Output of a DFT surrogate for real and hypothetical materials (not calculations)

Formula	Theory	Remark	Young's modulus [GPa]
amorphous Al64B18Si18 oxide	ML-r2SCAN+rVV10	a learned potential made the glass	111